Surrogate-model predictions

## low quartz (SiO<sub>2</sub>), F-Fe pair (F<sub>i</sub>–Fe<sub>i</sub>)
estimated hybrid DFT (HSE06) results
association energy for Fermi energy at mid-gap (positive means attraction): 1.57 eV

## diamond (C), Be-Ni pair (Be<sub>C</sub>–Ni<sub>i</sub>)
estimated hybrid DFT (HSE06) results
remark: shallow levels aren't counted
acceptor ionization energy (-1/0): 2.24 eV

## BN (F-43m), Ti on B's site next to interstitial C
ML-predicted hybrid DFT (HSE06) results
association energy for Ti<sub>B</sub><sup>0</sup> + C<sub>i</sub><sup>0</sup> -> (Ti<sub>B</sub>–C<sub>i</sub>)<sup>0</sup> (positive means attraction): 2.2 eV

## ferroelectric orthorhombic HfO<sub>2</sub>, B-Ta pair (B<sub>Hf</sub>–Ta<sub>Hf</sub>)
ML-hybrid DFT (HSE06) results
remark: shallow levels aren't counted
(-8/-6) CTL above the VBM: 6.03 eV

## 2H-WS2 (P63/mmc), F on S's site next to Zn on W's site
ML-predicted hybrid DFT (HSE06) results
association energy for Fermi energy at the conduction band edge (positive means attraction): 1.29 eV

## alpha-Al2O3 (R-3c), Ge on Al's site next to Re on Al's site
ML-hybrid DFT (HSE06) results
remark: shallow levels aren't counted
(+1/+2) CTL above the VBM: 4.18 eV

## SiC (F-43m, no. 216), Sn hopping between interstitial positions, 3C, q = 0
ML-DFT (r2SCAN) results
migration barrier: 1.8 eV

## diamond-cubic Ge (Fd-3m, no. 227), Ni-O pair (Ni<sub>i</sub>–O<sub>i</sub>)
ML-predicted hybrid DFT (HSE06) results
association energy for Fermi energy at the conduction band edge (positive means attraction): 0.37 eV

## cubic ZnS, Ca-O pair (Ca<sub>Zn</sub>–O<sub>S</sub>)
ML-predicted hybrid DFT (HSE06) results
association energy for neutral pair from neutral constituents (positive means attraction): 0.67 eV

## HfSiO4 (I41/amd), W migration by the interstitial mechanism, zircon-type, charge +3
ML-predicted DFT (r2SCAN) results
migration barrier: 1.01 eV

## ordered Hf<sub>0.5</sub>Zr<sub>0.5</sub>O<sub>2</sub> (Pc, no. 7), Ag-C pair (Ag<sub>Zr</sub>–C<sub>O</sub>), an ordered alloy
ML-estimated hybrid DFT (HSE06) results
remark: shallow levels aren't counted
(-5/-3) CTL above the VBM: 3.91 eV

## Ga<sub>2</sub>O<sub>3</sub> (C2/m, no. 12), W hopping between interstitial positions, β-phase, q = +2
ML-estimated DFT (r2SCAN) results
migration barrier: 1.38 eV